Estimates from a network trained on simulations for possibly hypothetical materials.

[ML-r2SCAN+rVV10] Nb(110) on top of CoSi(110) (FeSi structure) (remark: this method failed a lab check): work of separation (WoS) = 4.10 J m⁻²
[ML-r2SCAN+rVV10] Sn(100) on top of Si3N4(10−10) (β-silicon nitride structure) (remark: this method failed a lab check): work of separation (WoS) = 1.37 J m⁻²
[ML-r2SCAN+rVV10] Ag(001) on top of PtSi(011) (MnP structure) (remark: this method failed a lab check): work of separation (WoS) = 2.11 J m⁻²
[ML-r2SCAN+rVV10] Ru(0001) on top of Ti5Si3(10−10) (Mn5Si3 structure) (remark: this method failed a lab check): work of separation (WoS) = 5.01 J m⁻²
[ML-r2SCAN+rVV10] CuPd(110) on Si3N4(0001) (β-silicon nitride structure) (remark: this method failed a lab check): work of separation (WoS) = 2.05 J m⁻²
[ML-r2SCAN+rVV10] CuZn(110) on ZrO2(110) (polar orthorhombic hafnia structure) (remark: this method failed a lab check): work of separation (WoS) = 1.26 J m⁻²
[ML-r2SCAN+rVV10] Pt(111) on top of TaN-terminated Ta2N(11−21) (ε-Fe2N structure) (remark: this method failed a lab check): work of separation (WoS) = 5.05 J m⁻²
[ML-r2SCAN+rVV10] Ru(0001) on NbSi2(0001) (C40 structure) (remark: this method failed a lab check): work of separation (WoS) = 5.28 J m⁻²
[ML-r2SCAN+rVV10] Rh(001) on top of OsO2(101) (rutile structure) (remark: this method failed a lab check): work of separation (WoS) = 3.03 J m⁻²
[ML-r2SCAN+rVV10] W(110) on top of Pb-terminated PbTiO3(100) (tetragonal perovskite structure) (remark: this method failed a lab check): work of separation (WoS) = 1.28 J m⁻²
[ML-r2SCAN+rVV10] Ir(001) on Nb2C(0001) (anti-CdI2 structure) (remark: this method failed a lab check): work of separation (WoS) = 6.55 J m⁻²
[ML-r2SCAN+rVV10] Pt(001) on top of WO3(010) (monoclinic tungsten trioxide structure) (remark: this method failed a lab check): work of separation (WoS) = 0.61 J m⁻²